Estimated by a model fitted to DFT

| Crystal | Theory | Remark | Result |
|---|---|---|---|
| P6/mmm NbB2(0001) on Pa-3 PdSb2(111) | ML-r2SCAN+rVV10 | - | interface separation energy 3.26 J m-2 |
| Fm-3m AcH2(110) on I-42d MgSiAs2(100) | ML-r2SCAN+rVV10 | this method failed a lab check: work of separation | interface separation energy 1.84 J m-2 |
| Fm3̄m Pt(111)/Fm3̄m Co(110) | ML-r2SCAN+rVV10 | - | interface separation energy 4.83 J m-2 |
| Pnnm PtGe₂(010)/P6₃/mmc WSe₂(0001) | ML-r2SCAN+rVV10 | this method failed a lab check: work of separation | interface separation energy 0.36 J m-2 |
| P6₃/mmc Hf(101̄1)/I4̄2d AgGaTe₂(110) | ML-r2SCAN+rVV10 | this method failed a lab check: work of separation | interface separation energy 2.3 J m-2 |
| Fm3̄m DyH₂(111)/R3̄m Bi₂Te₃(0001) | ML-r2SCAN+rVV10 | this method failed a lab check: work of separation | interface separation energy 0.9 J m-2 |
| Ga₂O₃(112̄0) (corundum structure) covered by V(110) | ML-r2SCAN+rVV10 | this method failed a lab check: a work of adhesion's change between two substrates | work of interfacial separation per unit area 4.25 J m-2 |
| Pbcn V₂C(110)/P3̄m1 Ti₂O(011̄1) | ML-r2SCAN+rVV10 | - | interface separation energy 3.62 J m-2 |
| Cmcm CrB(010) on Pnma PdGe(101) | ML-r2SCAN+rVV10 | - | interface separation energy 3.52 J m-2 |
| Pnma Ir2Si(010) on Fm-3m Rh2P(110) | ML-r2SCAN+rVV10 | - | interface separation energy 3.85 J m-2 |
| I4̄3m Pd₁₆S₇(110)/I4₁/amd Mo₂N(101) | ML-r2SCAN+rVV10 | - | interface separation energy 4.53 J m-2 |
| Pnma Ni₂Si(101)/Fm3̄m RbBr(100) | ML-r2SCAN+rVV10 | this method failed a lab check: work of separation | interface separation energy 0.53 J m-2 |
| Cmcm TaB(111)/Pm3̄m ScRh₃(100) | ML-r2SCAN+rVV10 | - | interface separation energy 5.58 J m-2 |
| Cc Ga₂Se₃(010)/F4̄3m ScPtSb(110) | ML-r2SCAN+rVV10 | - | interface separation energy 1.15 J m-2 |
| Fm-3m DyH2(110) on Fm-3m KF(100) | ML-r2SCAN+rVV10 | this method failed a lab check: work of separation | interface separation energy 0.36 J m-2 |
| Fm3̄m NiSi₂(111)/R3̄m NaTmS₂(0001) | ML-r2SCAN+rVV10 | this method failed a lab check: work of separation | interface separation energy 0.67 J m-2 |
| Pbcn FeAl₃Si₂(110)/Fm3̄m Ni(111) | ML-r2SCAN+rVV10 | - | interface separation energy 4.11 J m-2 |
| Ga₂O₃(112̄0) (corundum structure) covered by Pt(001) | ML-r2SCAN+rVV10 | this method failed a lab check: a work of adhesion's change between two substrates | work of interfacial separation per unit area 1.42 J m-2 |
| Fm3̄m NdTe(100)/Pm3̄m YbIn(110) | ML-r2SCAN+rVV10 | - | interface separation energy 1.08 J m-2 |
| P6₃/mmc V₂GaC(0001)/Pm3̄n Mo₃Ge(100) | ML-r2SCAN+rVV10 | - | interface separation energy 4.94 J m-2 |
| Cmcm Fe3Al2Si4(010) on P63/mmc Ru(0001) | ML-r2SCAN+rVV10 | - | interface separation energy 4.36 J m-2 |
| BaO-ended BaTiO₃(001) (cubic perovskite type) covered by CoAl(110) | ML-r2SCAN+rVV10 | this method failed a lab check: a work of adhesion's change between two substrates | work of interfacial separation per unit area 0.81 J m-2 |
| Fm3̄m NbC(100)/P6₃/mmc Tc(0001) | ML-r2SCAN+rVV10 | - | interface separation energy 3.52 J m-2 |
| Pm3̄m SrZrO₃(110)/F4̄3m BAs(110) | ML-r2SCAN+rVV10 | - | interface separation energy 1.37 J m-2 |